Learned estimates of DFT results for real and hypothetical materials

We ran ML-r2SCAN on a (100)-oriented surface of CuB5O8 (F-43m) and found that its ionization potential (IP) is 4.6 eV.

We ran ML-r2SCAN on a (0001)-oriented surface of Sr2ZnAl (R3m) and found that its γ_surf is 0.3 J m⁻².

We ran ML-r²SCAN+rVV10 on a (111)-oriented surface of Cu2CaTeO6 (Fm-3m) and found that its ionization potential (IP) is 5.2 eV.

We ran ML-r²SCAN+rVV10 on P-3m1 CaZn2P2(0001) on I4/mcm Nb5Si3(101) (remark: this method failed a lab check) and found that its work of separation is 2.4 J m⁻².

When SrMnWO6 (P312) is calculated with ML-r²SCAN+U, the ΔEf is -2.4 eV/atom.

When a (100)-oriented surface of Mn10AlSi9N20 (P1) (from the bulk band edges) is calculated with ML-r2SCAN, the ionization potential (IP) is 4.4 eV.

We ran ML-r2SCAN on a (01-17)-oriented surface of CaIn4Ti5N10 (P3m1) and found that its γ_surf is 1.1 J m⁻².

When Nb4Tl4Co3SnSe12 (P2_1/m) is calculated with ML-r2SCAN, the ΔEf is -0.7 eV/atom.

When Ag2Bi2GeS6 (C2/m) (at 300 K) is calculated with ML-r2SCAN, the lattice thermal conductivity κ_pure of isotopically pure material is 0.8 W/m-K.

We ran ML-r²SCAN+rVV10 with HSE06 band edges on a trigonal ZrSe2 (0001)/wurtz-kesterite Ag2ZnSiS4 (010) junction and found that its hole barrier from ZrSe2 into Ag2ZnSiS4 is 0.6 eV.

We ran ML-r²SCAN with HSE06 band edges on a Ca(Zr) center in CaZrO3 (R-3) (optimal growth conditions for forming the defect) (remark: further charges may be stable) and found that its defect formation energy at mid-gap is 0.3 eV.

We ran ML-HSE06 on CaPt(PO4)2 (C2/m) and found that its high-frequency dielectric constant is 3.4.

When K6MgPo3Te4S6 (P-1) is calculated with ML-r²SCAN+rVV10, the electron effective mass m* is 0.4 mₑ.

When R-3m Ba3V2O8(01-12) on P4/nmm LaOF(001) is calculated with ML-r²SCAN+rVV10 with HSE06 band edges, the hole barrier from Ba3V2O8 into LaOF is -0.8 eV.

When a (001)-oriented surface of SiO(NO3)2 (Fmmm) is calculated with ML-r²SCAN+rVV10, the ionization potential (IP) is 8.1 eV.

We ran ML-r2SCAN on the InAlAs2 (110)–TaS2 interface and found that its interfacial energy γ is 0.3 J m⁻².

We ran ML-r²SCAN+rVV10 with HSE06 band edges on Pnma SrNbO3(010) on P212121 As2O5(101) (remark: this method failed a lab check) and found that its barrier height ΦBn is 0.2 eV.

When BaLa2CuO5 (I4/mcm) is calculated with ML-r2SCAN, the clamped-ion permittivity ε∞ computed with the r2SCAN functional is 5.1.

We ran ML-r2SCAN on Li8O(SO4)3 (P-3m1) (remark: without LO-TO splitting) and found that its top zone-centre optical mode is 1265 1/cm.

When the interface of KTaO3 with CaTi0.5Hf0.5O3, coherently strained to (001)-oriented SrTiO3 is calculated with an ML model of a dielectric-dependent hybrid + SOC (remark: this method failed a lab check), the electron barrier from KTaO3 into CaHf0.5Ti0.5O3 is 1.1 eV.

We ran an ML model of a learned potential on a-SiO2–Al2O3–TiO2 (81.1 mol% SiO2, 8.1 mol% Al2O3, 10.8 mol% TiO2) and found that its dens. is 2.3 g/cm3.

When a (021)-oriented surface of NaZnSnSb (P2_12_12_1) (from the bulk band edges) is calculated with ML-HSE06, the ionization potential (IP) is 4.0 eV.

We ran ML-r²SCAN+rVV10 with HSE06 band edges on a tetragonal GeO2 (110)/monoclinic PrCuS2 (001) junction (remark: 4f levels left out) and found that its hole barrier from GeO2 into PrCuS2 is -2.8 eV.

We ran ML-r²SCAN+rVV10 with HSE06 band edges on a rhombohedral YOF (0001)/rhombohedral AlF3 (11-20) junction, fit 2 and found that its hole barrier from YOF into AlF3 is 3.9 eV.

We ran ML-r²SCAN+rVV10 on amorphous Si70W23O7 at 2.220 g/cm³ (remark: a learned potential made the glass) and found that its formation energy per atom is 0.0 eV/atom.

When a (100)-oriented surface of EuNiSi3 (I4mm) is calculated with ML-RPBE, the RPBE adsorption energy of H is -0.2 eV.

We ran ML-HSE06 on a-Se49As31Sb11Ge9 (remark: a learned potential made the glass) and found that its predicted band gap excluding tail states is 2.0 eV.

We ran ML-HSE06 + SOC on the interface of In0.8125Ga0.1875As0.375P0.625 with Ga0.25In0.75As, coherently strained to (110)-oriented ZnSe (remark: this method failed a lab check) and found that its hole barrier from In0.8125Ga0.1875As0.375P0.625 into In0.75Ga0.25As is -0.4 eV.

We ran ML-r²SCAN+rVV10 on Zn2Be8Se7S3 (P1) and found that its valence-band hole effective mass is 0.7 mₑ.

When the H-terminated diamond (001)–PtAl2 interface is calculated with ML-r²SCAN with HSE06 band edges (remark: this method failed a lab check), the barrier height ΦBn is 4.8 eV.

When a Ba(Ca) center in BaCa2O3 (Immm) (optimal growth conditions for forming the defect) is calculated with ML-r²SCAN with HSE06 band edges (remark: further charges may be stable), the defect formation energy at mid-gap is 1.1 eV.

We ran ML-r2SCAN on a (310)-oriented surface of Ca16Ir (Im-3m) and found that its E_vac − EF is 2.8 eV.